Estimates, from a fitted model

For each compound: ML-estimated hardness [GPa]; ML-estimated highest phonon frequency [cm⁻¹]; ML-estimated Debye temperature [K]; ML-estimated volume per atom [Å³]
Cu3AgCo3 intermetallic | 2.34 280 328 12.33
ScNbBV | 9.5 562 460 14.86
samarium manganese iron germanide SmMnFeGe2 (I4/mmm) | 5.0 289 325 17.21
CsZn3Cl7 | 0.85 361 173 27.5
barium strontium oxide Ba0.05Sr0.95O | 4.52 302 410 17.33
barium dysprosium copper telluride BaDyCuTe3 | 1.79 160 180 30.6
magnesium tin phosphide MgSnP2 | 4.84 370 346 24.7
titanium cobalt germanide TiCo6Ge4 | 9.1 358 431 12.55
K3PrTe2O9 (P63/mmc) | 3.96 786 367 15.80
terbium gallium selenide Tb3Ga5Se12 | 3.43 273 234 24.9
Ge2SB | 5.5 768 333 18.13
niobium vanadium carbide Nb0.07V0.93C | 31.8 694 932 9.42
RbHClF7 | 0.63 1372 177 14.77
titanium vanadium carbide Ti0.57V0.43C | 33.4 719 886 9.83
Fe7Ni2MgY6Ge4 | 7.1 301 332 17.66
CuFeS3Sr | 2.17 377 276 20.8